1. Bi7O2F17 (space group Cc, #9): ML-r2SCAN bulk modulus 58 GPa